Formula  Symmetry  Functional  Remark  Highest optical phonon frequency at Γ [cm-1]
NiGeF4  P-1  ML-r2SCAN+rVV10  without LO-TO splitting  558
Ti4PTe8  F-43m  ML-DFT-r2SCAN  without LO-TO splitting  285
Cs3Rb2Mg5H15  Pmmn  ML-DFT-r2SCAN  without LO-TO splitting  1465
Mn4Ta13Si4  F-43m  ML-DFT-r2SCAN  without LO-TO splitting  417
SrPb2Se3  Immm  ML-r2SCAN+rVV10  without LO-TO splitting  152
YZrF7  P21  ML-DFT-r2SCAN  without LO-TO splitting  640
MnInO3  P63cm  ML-r2SCAN+rVV10  without LO-TO splitting  702
Y4AlAg4  Pm-3m  ML-DFT-r2SCAN  without LO-TO splitting  200
Na3Li3V2Se2S2O20  C2/c  ML-DFT-r2SCAN  without LO-TO splitting  1172
Tl3AsO3  R3m  ML-r2SCAN+rVV10  without LO-TO splitting  687
Ba3Sr3La2Ru2O12  P-1  ML-DFT-r2SCAN  without LO-TO splitting  650
Mn2Ga3  P4132  ML-DFT-r2SCAN  without LO-TO splitting  262